Estimated by a model fitted to DFT

| Crystal | Space group | System | Theory | Result |
|---|---|---|---|---|
| SiC | P63mc | Co migration by the interstitial mechanism, 4H, charge 0 | estimated HSE06 | rate-limiting migration barrier 1.56 eV |
| bixbyite Y2O3 | - | Cd on the Y site paired with a Y vacancy, q = -4 | ML-predicted HSE06 | rate-limiting migration barrier 2.48 eV |
| TiN | - | interstitial He, rock-salt | surrogate r2SCAN | migration barrier 0.89 eV |
| Al2O3 | - | +3 state of Sb interstitial, corundum | surrogate r2SCAN | migration barrier 3 eV |